Approximate values from a learned model for materials that may not exist (not simulated directly):

Compound	Theory	Remark	Energy of formation (E_form) [eV/atom]
amorphous Ge23Sb30Se40S7	ML-r2SCAN+D3	a learned potential made the glass	-0.10
amorphous Ga–Ge–Te (11 at.% Ga, 20 at.% Ge and 69 at.% Te)	ML-r2SCAN+D3	a learned potential made the glass	-0.03
amorphous Si–Sb–S (28 at.% Si, 9 at.% Sb and 63 at.% S)	ML-r2SCAN+D3	a learned potential made the glass	-0.53
amorphous Si-Al-La-O-N (cation ratio Si:Al:La = 59:28:13, N/(N+O) = 0.22)	ML-r2SCAN meta-GGA	a learned potential made the glass	-2.62
amorphous Ge–Sb–Te (40 at.% Ge, 13 at.% Sb and 47 at.% Te)	ML-r2SCAN+D3	a learned potential made the glass	0.06
amorphous Ge–Sb–Se (32 at.% Ge, 10 at.% Sb and 58 at.% Se)	ML-r2SCAN+D3	a learned potential made the glass	-0.17
Ga–Al–Hf glass (64 at.% Ga, 21 at.% Al and 15 at.% Hf)	ML-r2SCAN+D3	a learned potential made the glass	-1.17
amorphous SiSrOx (Si:Sr = 84:16)	ML-r2SCAN meta-GGA	a learned potential made the glass	-2.98
amorphous Si-Sr-Ti-O-N (cation ratio Si:Sr:Ti = 65:23:12, N/(N+O) = 0.12)	ML-r2SCAN meta-GGA	a learned potential made the glass	-2.81
amorphous Al0.6Si0.2Ta0.13Ti0.07Ox	ML-r2SCAN meta-GGA	a learned potential made the glass	-3.05
amorphous Sc0.4Si0.31Sr0.29Ox	ML-r2SCAN meta-GGA	a learned potential made the glass	-3.37
amorphous Al0.59Si0.41Ox	ML-r2SCAN meta-GGA	a learned potential made the glass	-3.02